Estimated by a model fitted to DFT

ML-r2SCAN+rVV10 gives a film of orthorhombic Ba2ZnSb2(010) on tetragonal Zr3GeO8(001) a separation work of 0.75 J m⁻².

ML-r2SCAN+rVV10 predicts that Zn(0001) on a VSi2(0001) substrate (remark: this method has passed no lab check, and failed one on pairs that react) has an ideal work of separation (W_sep) of 1.92 J m⁻².

ML-r2SCAN+rVV10 predicts that a film of cubic YNi2(110) on tetragonal CdSnAs2(110) (remark: this method failed a lab check: work of separation) has a separation work of 2.71 J m⁻².

ML-r2SCAN+rVV10 gives P-31m Ta2N(10-10) on Pmmn RuB2(001) a separation work of 4.23 J m⁻².

ML-r2SCAN+rVV10 gives Cmcm ZrSi2(021) on P63/mmc Re(0001) a separation work of 4.29 J m⁻².

ML-r2SCAN+rVV10 predicts that a film of orthorhombic CaAg(001) on hexagonal LiO(0001) (remark: this method failed a lab check: work of separation) has a separation work of 3.7 J m⁻².

ML-r2SCAN+rVV10 predicts that Os(0001) on Al-ended Ti3AlC2(0001) (312 MAX structure) (remark: this method has passed no lab check, and failed one on pairs that react) has an ideal work of separation (W_sep) of 4.44 J m⁻².

ML-r2SCAN+rVV10 gives a film of tetragonal Cu2ZnSnS4(100) on cubic KI(100) a separation work of 0.18 J m⁻².

ML-r2SCAN+rVV10 gives a film of cubic YP(100) on cubic KBr(100) (remark: this method failed a lab check: work of separation) a separation work of 0.27 J m⁻².

ML-r2SCAN+rVV10 predicts that Al3Sc(111) on a polar orthorhombic hafnia-structured HfO2(210) substrate (remark: this method failed a lab check: a work of adhesion's change between two substrates) has an ideal work of separation (W_sep) of 1.43 J m⁻².

ML-r2SCAN+rVV10 gives a film of monoclinic MoO2(010) on rhombohedral CaPdF6(11-20) (remark: this method failed a lab check: work of separation) a separation work of 1.21 J m⁻².

ML-r2SCAN+rVV10 predicts that Fm-3m HfC(100) on P63/mmc Re(0001) has a separation work of 3.68 J m⁻².

ML-r2SCAN+rVV10 gives Ce(001) on a BaWO4(001) substrate (remark: this method failed a lab check: a work of adhesion's change between two substrates) an ideal work of separation (W_sep) of 1.03 J m⁻².

ML-r2SCAN+rVV10 gives a film of cubic ZnSe(100) on tetragonal HfO2(001) a separation work of 0.46 J m⁻².

ML-r2SCAN+rVV10 gives a film of cubic Nb3Pt(110) on monoclinic Sr2B2O5(101) (remark: this method failed a lab check: work of separation) a separation work of 1.9 J m⁻².

ML-r2SCAN+rVV10 predicts that Cmce CoGe2(111) on I4/mmm Pt2Si(100) has a separation work of 2.38 J m⁻².

ML-r2SCAN+rVV10 gives CoAl(110) on a polar orthorhombic hafnia-structured HfO2(110) substrate (remark: this method failed a lab check: a work of adhesion's change between two substrates) an ideal work of separation (W_sep) of 1.84 J m⁻².

ML-r2SCAN+rVV10 gives Fm-3m CaSe(100) on P-3m1 CaZn2As2(0001) a separation work of 0.58 J m⁻².

ML-r2SCAN+rVV10 gives a film of cubic Mo3Si(100) on cubic MgCu2(100) a separation work of 3.8 J m⁻².

ML-r2SCAN+rVV10 gives Fm-3m ScB12(110) on C2/c BiVO4(010) (remark: this method failed a lab check: work of separation) a separation work of 2.25 J m⁻².

ML-r2SCAN+rVV10 predicts that a film of hexagonal ZrTe(11-20) on trigonal SiTe2(0001) has a separation work of 1.55 J m⁻².

ML-r2SCAN+rVV10 predicts that I-4 Cu2ZnSnS4(100) on P63mc GaN(10-10) has a separation work of 0.92 J m⁻².

ML-r2SCAN+rVV10 gives Fd-3m LaRu2(110) on F-43m YNiSb(110) (remark: this method failed a lab check: work of separation) a separation work of 2.52 J m⁻².

ML-r2SCAN+rVV10 gives a film of orthorhombic Cu2ZnSiS4(010) on cubic Cs2TeCl6(111) a separation work of 0.28 J m⁻².